Calculated results with some random noise added

{"compound": "m-hafnium oxide", "system": "nitrogen interstitial paired with a hydrogen interstitial (Nᵢ–Hᵢ)", "method": "approximate HSE06 hybrid DFT", "remark": "H_i–N_i can rearrange into a lower defect; N_i can rearrange into a lower defect", "pair binding energy for Hᵢ⁺¹ + Nᵢ⁺² → (Hᵢ–Nᵢ)⁺³ (energy released on pairing) [eV]": 0.08}